Machine-learning estimates for possibly hypothetical materials (not first-principles results).

Q: What does ML-r²SCAN+rVV10 give for the (110) surface plane of BaCo2In2 in #129?
A: The work function is 3.3 eV.

Task: estimate the ML-DFT-r2SCAN result for a titanium monoboride contact on InGaAs2(001).
Answer: interface energy 1.1 J/m²

Q: What does ML-r²SCAN+rVV10 give for W(110) on NaCl(110) (rock salt structure) (remark: this method failed a lab check)?
A: The work of separation is 0.6 J/m².

Task: estimate the ML-r²SCAN on a learned potential's paths result for aluminum vacancy hopping in Al7LaN8 in #8 (ion charge: 3, path: the easiest).
Answer: migration barrier 1.9 eV

Q: What does ML-DFT-r2SCAN give for Ba2HfO6Si in #4?
A: The energy of formation is -3.4 eV per atom.

Task: estimate the ML-r²SCAN+rVV10 result for La as a dilute alloying solute in Te in #166.
Answer: heat of solution from its element -3.3 eV

Task: estimate the ML-DFT-r2SCAN result for PdS12Ti6V in #163.
Answer: shear modulus 44 GPa

Q: What does ML-r²SCAN+rVV10 give for 2L-Mg2Tl2Se5 (remark: this method failed a lab check)?
A: The work of separation is 0.28 J/m².

Q: What does ML-r²SCAN+rVV10 give for P6422 TaSi2(0001) on R-3m RbLuS2(0001), fit 2 (remark: this method failed a lab check)?
A: The work of separation is 0.3 J/m².

Q: What does ML-DFT-r2SCAN give for Ti3Mn2S8 in P41212?
A: The bulk modulus is 61 GPa.

Task: estimate the ML-DFT-HSE06 result for Cu4Te2SeCl in I-42m.
Answer: estimated band gap 0.0 eV

Task: estimate the ML-DFT-r2SCAN result for the (021) surface plane of K2N2Si in #72 (from the bulk band edges).
Answer: ionization potential 1.9 eV

Task: estimate the ML-r²SCAN with HSE06 band edges result for Ga vacancy in In3Ga5O12 in Ia-3d (in the growth that favours it most) (remark: further charges may be stable).
Answer: formation energy with Fermi level in mid gap 4.8 eV

Task: estimate the ML-DFT-r2SCAN result for a HfPt3 contact on germanium(111).
Answer: interface energy 0.9 J/m²

Q: What does ML-r²SCAN+rVV10 give for iridium oxide (100)/HoMg(110) (remark: this method failed a lab check)?
A: The work of separation is 5.8 J/m².

Q: What does ML-DFT-r2SCAN give for Au7Cu5Sr in #44?
A: The energy of formation is -0.2 eV per atom.

Task: estimate the ML-r²SCAN with HSE06 band edges result for a divanadium carbide contact on diamond(111) (remark: this method failed a lab check).
Answer: electron barrier 4.1 eV

Q: What does ML-r²SCAN+rVV10 give for amorphous Sc0.84Te0.1Mg0.06O1.2N0.21 (remark: a learned potential made the glass)?
A: The density is 4.1 g/cm³.

Q: What does ML-DFT-r2SCAN give for a neutral nickel-site vacancy in Ni5Si3 in #140 (μ_Ni at the Ni-rich limit)?
A: The defect formation energy is 0.8 eV.

Task: estimate the ML-DFT-r2SCAN result for the (111) surface plane of Ba4CO in #10.
Answer: surface energy 0.3 J/m²

Task: estimate the ML-r²SCAN with HSE06 band edges result for TaMoN on GaN(10-10) (remark: this method failed a lab check).
Answer: electron barrier 0.7 eV

Task: estimate the ML-DFT-r2SCAN result for Cu5GaO4 in #166 (remark: without LO-TO splitting).
Answer: top optical phonon 695 cm⁻¹

Task: estimate the ML-r²SCAN+rVV10 with HSE06 band edges result for xenon(111) on top of lithium sulfide (110), coincidence cell 2.
Answer: valence offset (film less substrate) -2.4 eV

Q: What does ML-DFT-r2SCAN give for the (11-20) surface plane of Al2Ga3N5 in #187?
A: The ionization potential is 5.6 eV.